ML estimates for known or invented materials (not calculations).

crystal & symmetry & method & remark & result \\
\hline
Ba6Pt & Pnma & ML-r2SCAN & - & shear modulus 5.8 GPa \\
Fm-3m CaS(100) on I4/mcm SrS2(001) & - & ML-r2SCAN+rVV10 with HSE06 band edges & - & valence band step from SrS$_2$ to CaS 0.76 eV \\
ZrSn2O6 & Pca21 & ML-r2SCAN+rVV10 & - & formation energy -2.55 eV per atom \\
amorphous SiO2/HfO2 with an oxide layer of 75% Be and 25% Ba & - & ML-r2SCAN & a learned potential made the glass; this method failed a lab check; the HfO2 is largely crystalline & ΔV$_T$ -0.417 V \\